Surrogate-model predictions

formula  space group  system  method  remark  result
bixbyite diindium trioxide  Ia-3  (Sb_{In} + Co_{i}) complex  ML-estimated HSE06  shallow levels aren't counted  transition level (4+/3+) above Ev 1.24 eV
4H-SiC  P63mc  B on Si's site next to Sn on Si's site  surrogate HSE06  shallow levels aren't counted  acceptor level (0/-) above Ev 0.4 eV
rhombohedral perovskite lanthanum aluminium oxide  -  (C_{O} + P_{Al}) complex  ML-HSE06  shallow levels aren't counted  donor level (+/0) above Ev 2.82 eV
CuAu-I ordered In0.5Ga0.5As  P-4m2  (Nb_{Ga} + Li_{i}) complex, an ordered alloy  ML-HSE06  shallow levels aren't counted  transition level (3+/+) above Ev 0.02 eV
c-elemental silicon  -  (Fe_{i} + Na_{i}) complex  surrogate HSE06  shallow levels aren't counted  double donor level (2+/+) above Ev 0.33 eV
beta-trisilicon tetranitride  -  (C_{Si} + C_{Si}) complex  estimated HSE06  shallow levels aren't counted  acceptor level (0/-) above Ev 3.65 eV
zinc-blende SiGe  F-43m  P on Ge's site next to interstitial Mn, an ordered alloy  estimated HSE06  shallow levels aren't counted  double donor level (2+/+) above Ev 0.41 eV
monoclinic ZrO2  P21/c  P on Zr's site next to Ti on Zr's site  ML-predicted HSE06  shallow levels aren't counted  transition level (0/2-) above Ev 4.27 eV
ordered Hf0.5Zr0.5O2  Pc  (Ta_{Zr} + Co_{i}) complex, an ordered alloy  ML-HSE06  shallow levels aren't counted  triple acceptor level (2-/3-) above Ev 5.27 eV
wurtzite ZnO  P63mc  Nb on Zn's site next to interstitial vanadium (V, which isn't a vacancy)  ML-predicted HSE06  shallow levels aren't counted  transition level (5+/4+) above Ev 0.83 eV
α-quartz silicon(IV) oxide  -  (As_{Si} + Li_{i}) complex  surrogate HSE06  shallow levels aren't counted  transition level (0/2-) above Ev 7.29 eV
α-gallium mononitride  -  (Cd_{Ga} + O_{i}) complex  surrogate HSE06  shallow levels aren't counted  transition level (-/3-) above Ev 3.01 eV